formula; method; remark; average nearest-neighbor bond length [Å]
amorphous Y36H64 at 2.033 g/cm³; ML-r2SCAN+rVV10; a learned potential made the glass; 2.303
a-Co–Zr–B (91 at.% Co, 4 at.% Zr and 5 at.% B); ML-r2SCAN; a learned potential made the glass; 2.507
melt-quenched amorphous Ni–Te–S (11 at.% Ni, 51 at.% Te and 38 at.% S); ML-r2SCAN+rVV10; a learned potential made the glass; 2.523
melt-quenched amorphous Sb–Te (64 at.% Sb and 36 at.% Te); ML-r2SCAN+rVV10; a learned potential made the glass; 2.907
amorphous As69Sn31 oxide; ML-r2SCAN+rVV10; a learned potential made the glass; 1.899
melt-quenched amorphous Si0.489B0.42N0.091:H (12 at.% H, density 2.162 g/cm³); ML-r2SCAN+rVV10; a learned potential made the glass; 2.008
amorphous Zr69Al31; ML-r2SCAN; a learned potential made the glass; 3.114
amorphous Si86La14 oxide; ML-r2SCAN+rVV10; a learned potential made the glass; 1.795
melt-quenched amorphous aluminum barium niobium titanium oxide (Ba/(Al+Ba+Nb+Ti) = 0.28, Nb/(Al+Ba+Nb+Ti) = 0.19, Ti/(Al+Ba+Nb+Ti) = 0.03); ML-r2SCAN+rVV10; a learned potential made the glass; 2.233
melt-quenched amorphous silicon tantalum phosphorus oxide (Ta/(Si+Ta+P) = 0.38, P/(Si+Ta+P) = 0.16); ML-r2SCAN+rVV10; a learned potential made the glass; 1.759
amorphous Mg38Ti33Co29 oxide; ML-r2SCAN+rVV10; a learned potential made the glass; 1.996
melt-quenched amorphous indium tin zinc gallium oxide (Sn/(In+Sn+Zn+Ga) = 0.11, Zn/(In+Sn+Zn+Ga) = 0.1, Ga/(In+Sn+Zn+Ga) = 0.04); ML-r2SCAN+rVV10; a learned potential made the glass; 2.128
a-Fe–Co–Zr (52 at.% Fe, 32 at.% Co and 16 at.% Zr); ML-r2SCAN; a learned potential made the glass; 2.670
melt-quenched amorphous tantalum tungsten oxide (W/(Ta+W) = 0.44); ML-r2SCAN+rVV10; a learned potential made the glass; 1.911
amorphous Al56K27Mg17 oxide; ML-r2SCAN+rVV10; a learned potential made the glass; 2.226
amorphous Hf64Si20Al16 oxide; ML-r2SCAN+rVV10; a learned potential made the glass; 1.997
melt-quenched amorphous tin aluminum gallium oxide (Al/(Sn+Al+Ga) = 0.07, Ga/(Sn+Al+Ga) = 0.06); ML-r2SCAN+rVV10; a learned potential made the glass; 2.046
melt-quenched amorphous yttrium hafnium tantalum oxide (Hf/(Y+Hf+Ta) = 0.32, Ta/(Y+Hf+Ta) = 0.19); ML-r2SCAN+rVV10; a learned potential made the glass; 2.190
melt-quenched amorphous Fe–Co–Te (64 at.% Fe, 24 at.% Co and 12 at.% Te); ML-r2SCAN; a learned potential made the glass; 2.612
melt-quenched amorphous titanium lanthanum zirconium aluminum oxide (La/(Ti+La+Zr+Al) = 0.38, Zr/(Ti+La+Zr+Al) = 0.07, Al/(Ti+La+Zr+Al) = 0.05); ML-r2SCAN+rVV10; a learned potential made the glass; 2.212
melt-quenched amorphous B0.562N0.438:H (27 at.% H, density 2.031 g/cm³); ML-r2SCAN+rVV10; a learned potential made the glass; 1.510
melt-quenched amorphous zinc tin germanium oxide (Sn/(Zn+Sn+Ge) = 0.22, Ge/(Zn+Sn+Ge) = 0.14); ML-r2SCAN+rVV10; a learned potential made the glass; 1.986
melt-quenched amorphous Mg-Ba-O (cation ratio Mg:Ba = 81:19); ML-r2SCAN+rVV10; a learned potential made the glass; 2.245
melt-quenched amorphous Si–Te–Se (5 at.% Si, 30 at.% Te and 65 at.% Se); ML-r2SCAN+rVV10; a learned potential made the glass; 2.498
amorphous Sn67Bi19S14 oxide; ML-r2SCAN+rVV10; a learned potential made the glass; 2.062
melt-quenched amorphous SiCN (atomic ratio Si:C:N = 4:92:4, density 3.321 g/cm³); ML-r2SCAN+rVV10; a learned potential made the glass; 1.549
a-Ti–Al–Zr (77 at.% Ti, 15 at.% Al and 8 at.% Zr); ML-r2SCAN; a learned potential made the glass; 2.904
amorphous Co32La29Hf26Si13 oxynitride with 50% N; ML-r2SCAN+rVV10; a learned potential made the glass; 2.233
melt-quenched amorphous Sn/In-doped ZnO (19 cation % Sn and 5 cation % In); ML-r2SCAN+rVV10; a learned potential made the glass; 2.019
melt-quenched amorphous zirconium titanium aluminum oxide (Ti/(Zr+Ti+Al) = 0.37, Al/(Zr+Ti+Al) = 0.21); ML-r2SCAN+rVV10; a learned potential made the glass; 2.014
amorphous Al30Hf28La27Si15 oxide; ML-r2SCAN+rVV10; a learned potential made the glass; 2.122
a-Co–Ta–Cr–P (60 at.% Co, 10 at.% Ta, 7 at.% Cr and 23 at.% P); ML-r2SCAN; a learned potential made the glass; 2.536